Values estimated by a neural network for known or invented materials.

SnHg2Se2 (space group C2/m, no. 12) by ML-r2SCAN+rVV10 -> predicted band gap Eg 0.00 eV
CaPtAlSi2 (space group I-4m2) by ML-r2SCAN -> bulk modulus 111 GPa
Ca24Rh5 (space group Cm, no. 8) by ML-r2SCAN -> bulk modulus 22.5 GPa
cesium monoantimonide (CsSb) (space group P2_1/c, no. 14), Te_Sb by ML-r2SCAN+rVV10 with HSE06 band edges (remark: further charges may be stable) -> (+/0) charge transition level above the VBM 0.51 eV
Y3Pd2Al4 (space group C2/m), Pd and Al on each other's sites, charge: 0 by ML-r2SCAN -> antisite pair formation energy (nearby sites) 0.75 eV
In0.625Al0.25Ga0.125As/In0.5Al0.5As on In0.25Al0.75As(001) by ML-HSE06 with spin–orbit coupling (remark: this method failed a lab check) -> conduction band lineup (second layer measured from the first layer) 0.34 eV
STO (SrTiO3) (space group P4mm, no. 99), migration of the O vacancy, ion charge: -2, path: the easiest by ML-r2SCAN on a learned potential's paths -> activation energy for migration 0.49 eV
BaBe2O3 (space group Cmc2_1, no. 36), (010) slab by ML-r2SCAN -> VBM depth below vacuum 4.57 eV
a-SiO2/(La,Na)Ox/a-HfO2 (interlayer with La:Na = 50:50 and 10.9×10¹⁴ cations cm⁻²) by ML-r2SCAN (remark: a learned potential made the glass; this method failed a lab check; the HfO2 is largely crystalline) -> ΔVT -1.200 V
Ba2AlPSe2 (space group P6_3mc, no. 186), (0001) slab by ML-r2SCAN -> VBM depth below vacuum 3.97 eV
P-3m1 HfS2(0001) on P-3m1 BaMg2Sb2(0001) by ML-r2SCAN+rVV10 with HSE06 band edges -> valence band lineup (film measured from the substrate) -1.58 eV
Ti3InMg (space group Pm-3m, no. 221), (221) slab by ML-BEEF-vdW, on RPBE's structures -> ΔE_ads of H* (DFT, BEEF-vdW) -1.04 eV
CaTi0.75Hf0.25O3/SrTiO3 heterojunction on SrTiO3(001) by an ML model of a dielectric-dependent hybrid with spin–orbit coupling (remark: this method failed a lab check) -> valence band lineup (first layer measured from the second layer) -0.37 eV
Ge7ZrO16 (space group P1, no. 1), Nb_Zr, in the growth that favours it most by ML-r2SCAN with HSE06 band edges (remark: further charges may be stable) -> defect formation energy E^f for a mid-gap Fermi level 0.25 eV
C21F15NO8 (space group I4mm) by ML-r2SCAN+rVV10 -> electron effective mass m* 7.5 mₑ
Ti2CrGe6 (space group C222, no. 21) by ML-r2SCAN -> electron-phonon resistivity at 300 K 35.9 μΩ-cm
AgIn on amorphous Al2O3 by ML-r2SCAN (remark: a learned potential made the glass) -> unrelaxed interfacial separation energy per unit area 0.43 J/m^2
amorphous SiO2/HfO2 gate stack with 3.6×10¹⁴ cations/cm² in its TmO_x dipole layer by ML-r2SCAN (remark: a learned potential made the glass; this method failed a lab check; the HfO2 is largely crystalline) -> ΔVT -0.244 V
FrPdCl3 (space group P6_3/mmc, no. 194), (10-11) slab, from the bulk band edges by ML-r2SCAN+U+rVV10 -> VBM depth below vacuum 6.22 eV
Pd(111) on Zr-ended CaZrO3(010) (orthorhombic perovskite structure) by ML-r2SCAN+rVV10 with HSE06 band edges -> Ec − EF at the interface 2.94 eV
PtPo7O16 (space group C2/c) by ML-r2SCAN -> formation energy -1.00 eV/atom
TeO2 (101) deposited on FeRh (110) by ML-r2SCAN+rVV10 (remark: this method failed a lab check) -> interfacial work of separation 1.73 J/m^2
Ba2ZnZrO6 (space group I4/m, no. 87), (100) slab by ML-r2SCAN -> WF 5.56 eV
CsGdTeSe (space group P63mc) by ML-HSE06 -> predicted band gap Eg 2.14 eV